At the ML-r2SCAN level, NaAg2SnS4 [I222] shows a universal anisotropy index A^U of 1.08.